Estimates, from a fitted model

# ML-estimated bandgap [eV]; ML-estimated volume per atom [Å³]; ML-estimated total thermal conductivity [W/(m K)]; ML-estimated characteristic Debye temperature [K]; ML-estimated enthalpy of formation [eV/atom]
Sr6Yb3Nb3SiO20 | 3.83 13.57 2.55 448 -3.47
CsGdMnTe3 | 1.73 37.2 0.68 142 -1.26
Mg2AlAgTe4 | 2.45 31.1 1.22 190 -0.73
Mn0.7Hg0.3Te | 1.22 30.1 1.15 149 -0.42
RbPr2TlS0.2Se3.8 | 1.87 31.1 0.82 181 -1.73
Ba2La3Ti2In9S24 | 1.46 23.2 0.59 268 -1.35
Co(NaO)2 | 1.98 13.13 3.87 389 -1.50
Li1.96Cs0.04ZnGeS4 | 3.17 20.1 3.91 343 -1.06
Mg2ZrNF5 | 4.77 11.80 3.23 527 -3.39
Cs3Y5GeO11 | 4.84 17.11 1.41 359 -3.19
Ba3Sm2P4Se16 | 2.19 28.3 0.71 187 -1.17
RbH3S2O6 | 6.59 13.46 1.21 246 -1.33
Ge0.85Si0.15Te | 0.69 27.4 1.20 208 -0.20
SmCl2.97I0.03O12 | 6.99 13.77 1.58 279 -0.65
Tb0.25Gd0.75CrTeO6 (space group P-31c, no. 163) | 2.97 12.43 3.84 457 -2.37
Cs2Tb6Zn3Sn3S19 | 2.49 24.6 0.95 240 -1.57
Er0.91Dy0.09VO4 | 3.71 13.19 6.7 420 -3.19
GaS6Tb3 | 2.76 22.5 1.60 290 -2.00
NbAgTe2O7 | 3.09 14.36 1.22 316 -1.56
Al0.85Ga0.15As0.6Sb0.4 | 1.59 25.1 9.9 332 -0.43
CsSbZnTe3 | 1.07 36.9 0.485 130 -0.57
Tl0.06Cs0.94SbS2O8 | 4.35 16.12 1.33 232 -1.66
ordered LiSi0.5Sn0.5S2 (space group I-42m, no. 121) | 2.61 19.87 1.50 300 -1.03
As4Pb9O15 | 2.76 18.04 1.42 188 -1.30